Estimated by a model fitted to DFT

formula, theory, remark, work of separation [J/m²]
PtSi(100) (Pnma) on a SrF2(111) (Fm-3m) substrate, ML-predicted r2SCAN+rVV10, this method failed a lab check: work of separation, 0.68
LaPt2(111) (Fd-3m) on a GaP(110) (F-43m) substrate, ML-predicted r2SCAN+rVV10, this method failed a lab check: work of separation, 1.99
Ga(010) on Ta2C(0001) (anti-CdI2 structure), ML-predicted r2SCAN+rVV10, "this method has passed no lab check, and failed one on pairs that react", 3.87
TiSi2(001) (Fddd) on a TaN(100) (Fm-3m) substrate, ML-predicted r2SCAN+rVV10, -, 2.66
Fm-3m Pt(110) on Pnma Sr2Si(001), ML-predicted r2SCAN+rVV10, this method failed a lab check: work of separation, 3.33
Hf(0001)/YB-ended YB2(11−21), ML-predicted r2SCAN+rVV10, "this method has passed no lab check, and failed one on pairs that react", 3.67
NiB(010) (Cmcm) on an AuBr(001) (P4_2/ncm) substrate, ML-predicted r2SCAN+rVV10, this method failed a lab check: work of separation, 0.48
Ni3P(110) (I-4) on a SrNiF6(11-20) (R-3m) substrate, ML-predicted r2SCAN+rVV10, this method failed a lab check: work of separation, 1.57
PaIr3(110) (Pm-3m) on a Ca3AsN(100) (Pnma) substrate, ML-predicted r2SCAN+rVV10, this method failed a lab check: work of separation, 2.8
CuI(111)A (F-43m) on a GaSb(111)A (F-43m) substrate, ML-predicted r2SCAN+rVV10, -, 0.54
Nb3B2(110) (P4/mbm) on a HoTl(110) (Pm-3m) substrate, ML-predicted r2SCAN+rVV10, -, 3.24
R-3 MgPdF6(01-12) on Cmc21 Ge2ON2(010), ML-predicted r2SCAN+rVV10, -, 1.06
CaZn2As2(10-11) (P-3m1) on an YCuS2(100) (Pnma) substrate, ML-predicted r2SCAN+rVV10, -, 0.56
C2/c BiO2(100) on I-42m Cu2WS4(001), ML-predicted r2SCAN+rVV10, -, 0.26
BaCl2(001) (Pnma) on a RbDyO2(10-14) (R-3m) substrate, ML-predicted r2SCAN+rVV10, -, 0.64
Im-3m K(111) on P63/mmc Tm(0001), ML-predicted r2SCAN+rVV10, -, 0.75
TmTl(111) (Pm-3m) on a K3Bi(0001) (P6_3/mmc) substrate, ML-predicted r2SCAN+rVV10, this method failed a lab check: work of separation, 0.75
P63/mcm Hf5Si3(10-11) on P63/mmc Nb2AlC(10-10), ML-predicted r2SCAN+rVV10, -, 2.81
Ba2PbO4(001) (I4/mmm) on a GeTe(111) (Fm-3m) substrate, ML-predicted r2SCAN+rVV10, -, 1.2
Cd(0001)/NaTaO3(120), ML-predicted r2SCAN+rVV10, this method failed a lab check: a work of adhesion's change between two substrates, 0.37
P4/nmm TmOI(001) on R-3 CaSnO3(10-14), ML-predicted r2SCAN+rVV10, -, 0.29
Cd(0001) (P6_3/mmc) on a ZrTe3(001) (P2_1/m) substrate, ML-predicted r2SCAN+rVV10, -, 0.57
Pb(001)/BeAl2O4(100), ML-predicted r2SCAN+rVV10, this method failed a lab check: a work of adhesion's change between two substrates, 0.92
VB2(10-11) (P6/mmm) on a Pt2Si3(10-10) (P6_3/mmc) substrate, ML-predicted r2SCAN+rVV10, -, 2.28